## Tl3SrZrSe4I (P41), temperature: 300
ML-r²SCAN+rVV10 results
isotopically pure average lattice thermal conductivity at 300 K (r2SCAN, BTE): 0.3 W/(m·K)

## Sc-Mg-Pd compound ScMg2Pd5 (I4/mmm)
ML-r2SCAN results
plasma energy ħω_p: 4.3 eV

## gallium(III) fluoride (1 2 0) (P2_12_12_1), from the bulk band edges
ML-r2SCAN results
VBM depth below vacuum: 11.7 eV

## Y2MgAl2Cr3S10 (P-1), neutral Y vacancy, Y-rich
ML-r²SCAN+rVV10 results
formation enthalpy: 4.4 eV

## monolayer MoS2 on TiS2
ML-r²SCAN+rVV10 results
work of separation without relaxation: 0.3 J/m²

## CsSc2SbO6 (Imma)
ML-HSE06 results
remark: without LO-TO splitting
highest optical phonon frequency at Γ: 776 1/cm

## MnPdCu6 (Fm-3m), (110) surface
ML-r2SCAN results
surface formation energy: 1.7 J/m²

## C6H7AsO6S2 (P-1)
ML-r²SCAN+rVV10 results
effective mass (holes): 5 m0

## non-crystalline La0.17Sb0.21Se0.56S0.06
ML-r²SCAN+rVV10 results
remark: a learned potential made the glass
elastic modulus (E): 28 GPa

## SrFeCuGe2 (I-4m2)
ML-r2SCAN results
shear elastic modulus: 45 GPa

## Sc2Mg2PtAuZn2 (0 0 1) (P-4m2)
ML-r2SCAN results
surface formation energy: 1.3 J/m²

## NbIrSn (F-43m), Ca on Nb's site
ML-HSE06 results
remark: further charges may be stable
(+1/0) thermodynamic transition level above the valence band edge: 0.0 eV

## beryllium zinc nitride Be2ZnN2 (I4/mmm), (1 1 0) surface plane
ML-r2SCAN results
VBM depth below vacuum: 5.0 eV

## Sc2O3 deposited on InP
ML-r²SCAN with hybrid band edges results
remark: a learned potential made the glass; this method failed a lab check
conduction band offset (CBO, barrier for electrons): 2.5 eV

## Zn(0001)–ML arsenene interface
ML-r²SCAN+rVV10 with HSE06 band edges results
remark: this method failed a lab check
electron Schottky barrier: 0.6 eV

## Ta-Nb-Au compound TaNbAu (P2_1/m)
ML-r2SCAN results
plasma energy ħω_p: 4.1 eV

## Lu2AgHg (Fm-3m)
ML-r2SCAN results
heat of formation: -0.4 eV/atom

## cesium gold carbide CsAuC2 (P4/mmm), temperature: 300
ML-r2SCAN results
isotopically pure average lattice thermal conductivity at 300 K (r2SCAN, BTE): 6 W/(m·K)

## Hf5Ge3/β-Ga2O3(100) Schottky contact
ML-r²SCAN with HSE06 band edges results
remark: this method failed a lab check
electron Schottky barrier: 0.1 eV

## lithium thallium zinc selenide LiTlZnSe2 (P3m1)
ML-r²SCAN and r²SCAN+rVV10 results
low-frequency dielectric constant: 21

## Bi4W2TeO15 (C2/c)
ML-HSE06 results
estimated energy gap: 3.4 eV

## CdSe0.3125Te0.6875–InSb heterointerface on In0.375Al0.625Sb(110)
ML-HSE06+SOC results
remark: this method failed a lab check
conduction band offset (second layer relative to the first layer): 0.0 eV

## C16H11BrO2 (P-1)
ML-HSE06 results
estimated energy gap: 3.3 eV

## In0.875Ga0.125P/In0.25Al0.75As on Ge(110)
ML-HSE06+SOC results
remark: this method failed a lab check
valence band offset (first layer relative to the second layer): 0.0 eV